Machine-learning estimates, not calculations

Calculations on a Li–N defect pair (Li_i–N_i) in wurtzite GaN with surrogate hybrid DFT (HSE06) (remark: shallow levels aren't counted) yield a (+/2+) level relative to the valence band maximum of 1.11 eV.
Calculations on a Mg–Te defect pair (Mg_Hf–Te_O) in ferroelectric orthorhombic HfO2 with ML-hybrid DFT (HSE06) (remark: shallow levels aren't counted) yield a (0/2+) level relative to the valence band maximum of 1.9 eV.
Calculations on an As–Li defect pair (As_N–Li_Al) in wurtzite AlN (P63mc) with ML-estimated hybrid DFT (HSE06) (remark: shallow levels aren't counted) yield a (+/2+) level relative to the valence band maximum of 1.7 eV.
With surrogate hybrid DFT (HSE06), we obtain for a Cl–vacancy defect pair (Cl_O–V_La) in hexagonal La2O3 (remark: shallow levels aren't counted) a (0/2+) level relative to the valence band maximum of 1.03 eV.
With ML-predicted hybrid DFT (HSE06), we obtain for an As–O defect pair (As_La–O_La) in rhombohedral AlLaO3 (R-3c) (remark: shallow levels aren't counted) a (7−/6−) level relative to the valence band maximum of 4.96 eV.
Calculations on a Mg–Si defect pair (Mg_Hf–Si_Zr) in ZrHfO4 (Pc) (an ordered alloy) with ML-hybrid DFT (HSE06) (remark: shallow levels aren't counted) yield a (0/+) level relative to the valence band maximum of 0.89 eV.
With ML-predicted hybrid DFT (HSE06), we obtain for As on Si's site next to N on C's site in 3C-SiC (F-43m) (remark: shallow levels aren't counted) a (0/2+) level relative to the valence band maximum of 1.53 eV.
With surrogate hybrid DFT (HSE06), we obtain for a C–Li defect pair (C_O–Li_Al) in alpha-Al2O3 (R-3c) (remark: shallow levels aren't counted) a (3−/2−) level relative to the valence band maximum of 5.17 eV.
With ML-hybrid DFT (HSE06), we obtain for a Cd–Cd defect pair (Cd_Sn–Cd_Sn) in rutile SnO2 (remark: shallow levels aren't counted) a (0/+) level relative to the valence band maximum of 0.25 eV.
With ML-predicted hybrid DFT (HSE06), we obtain for a Cl–Si defect pair (Cl_O–Si_Be) in wurtzite BeO (remark: shallow levels aren't counted) a (+/3+) level relative to the valence band maximum of 5.24 eV.
Calculations on a C–Ni defect pair (C_i–Ni_i) in Si-I with ML-estimated hybrid DFT (HSE06) (remark: shallow levels aren't counted) yield a (−/0) level relative to the valence band maximum of 0.98 eV.
With surrogate hybrid DFT (HSE06), we obtain for a P–Li defect pair (P_O–Li_i) in alpha-quartz SiO2 (P3221) (remark: shallow levels aren't counted) a (2−/0) level relative to the valence band maximum of 7.44 eV.
With ML-estimated hybrid DFT (HSE06), we obtain for Si on Ti's site next to Te on O's site in anatase TiO2 (I41/amd) (remark: shallow levels aren't counted) a (0/2+) level relative to the valence band maximum of 2.16 eV.
Calculations on a Se–Si defect pair (Se_O–Si_In) in bixbyite In2O3 with estimated hybrid DFT (HSE06) (remark: shallow levels aren't counted) yield a (5+/7+) level relative to the valence band maximum of 0.29 eV.
Calculations on a Zr–Cu defect pair (Zr_Zn–Cu_i) in wurtzite ZnO with surrogate hybrid DFT (HSE06) (remark: shallow levels aren't counted) yield a (3+/4+) level relative to the valence band maximum of 0.18 eV.
Calculations on a Cd–Cl defect pair (Cd_Ga–Cl_As) in zinc-blende GaAs with surrogate hybrid DFT (HSE06) (remark: shallow levels aren't counted) yield a (−/+) level relative to the valence band maximum of 1.26 eV.
Calculations on F on As's site next to Lu on B's site in cubic BAs (F-43m) with estimated hybrid DFT (HSE06) (remark: shallow levels aren't counted) yield a (−/0) level relative to the valence band maximum of 1.32 eV.
Calculations on a Li–Si defect pair (Li_W–Si_W) in 2H-WSe2 with estimated hybrid DFT (HSE06) (remark: shallow levels aren't counted) yield a (2−/−) level relative to the valence band maximum of 0.75 eV.
Calculations on a Be–Cl defect pair (Be_i–Cl_i) in argutite (GeO2) with estimated hybrid DFT (HSE06) (remark: shallow levels aren't counted) yield a (+/3+) level relative to the valence band maximum of 2.11 eV.
With ML-estimated hybrid DFT (HSE06), we obtain for Ca on Si's site next to Nb on Si's site in beta-Si3N4 (P63/m) (remark: shallow levels aren't counted) a (−/0) level relative to the valence band maximum of 1.32 eV.
With surrogate hybrid DFT (HSE06), we obtain for a N–Cu defect pair (N_O–Cu_i) in rock-salt MgO (remark: shallow levels aren't counted) a (2−/0) level relative to the valence band maximum of 6.36 eV.
Calculations on a Ta–W defect pair (Ta_Ga–W_Ga) in β-Ga2O3 with ML-predicted hybrid DFT (HSE06) (remark: shallow levels aren't counted) yield a (+/2+) level relative to the valence band maximum of 3.2 eV.
Calculations on Ga on Si's site next to K on Ge's site in zinc-blende SiGe (F-43m) (an ordered alloy) with ML-predicted hybrid DFT (HSE06) (remark: shallow levels aren't counted) yield a (−/0) level relative to the valence band maximum of 0.68 eV.
Calculations on a C–Cu defect pair (C_O–Cu_i) in zircon-type HfSiO4 with estimated hybrid DFT (HSE06) (remark: shallow levels aren't counted) yield a (0/+) level relative to the valence band maximum of 2.91 eV.
With ML-estimated hybrid DFT (HSE06), we obtain for Mo on Si's site next to N on O's site in Si2N2O (Cmc21) (remark: shallow levels aren't counted) a (−/0) level relative to the valence band maximum of 3.79 eV.
With surrogate hybrid DFT (HSE06), we obtain for a F–S defect pair (F_O–S_O) in tetragonal TiSrO3 (remark: shallow levels aren't counted) a (3+/5+) level relative to the valence band maximum of 1.22 eV.
Calculations on a Mg–H defect pair (Mg_Mo–H_i) in 2H-MoS2 (P63/mmc) with ML-estimated hybrid DFT (HSE06) (remark: shallow levels aren't counted) yield a (2−/−) level relative to the valence band maximum of 1 eV.
With ML-estimated hybrid DFT (HSE06), we obtain for a Ga–Zr defect pair (Ga_Y–Zr_Y) in cubic Y2O3 (remark: shallow levels aren't counted) a (+/2+) level relative to the valence band maximum of 0.47 eV.
With estimated hybrid DFT (HSE06), we obtain for an As–H defect pair (As_O–H_i) in monoclinic ZrO2 (P21/c) (remark: shallow levels aren't counted) a (2+/4+) level relative to the valence band maximum of 1.9 eV.
Calculations on a H–Ni defect pair (H_i–Ni_i) in zinc-blende InP (F-43m) with ML-estimated hybrid DFT (HSE06) (remark: shallow levels aren't counted) yield a (−/+) level relative to the valence band maximum of 1.23 eV.
Calculations on the complex formed by a Cl interstitial defect and a vanadium interstitial defect in diamond (C) with ML-hybrid DFT (HSE06) (remark: shallow levels aren't counted) yield a (−/0) level relative to the valence band maximum of 4.98 eV.